WIr3 on Ga2AsSb(110) by ML-DFT (r2SCAN) -> interface energy 1.1 J/m²
YPd$_{3}$/3C-SiC (100) contact by ML-DFT (r2SCAN) -> interface energy 1.2 J/m²